Predictions of a model fitted to DFT:

| crystal | method | interface energy [J/m²] |
|---|---|---|
| Gd5Si3/ZnO(0001) Schottky junction | ML-r2SCAN | -4.29 |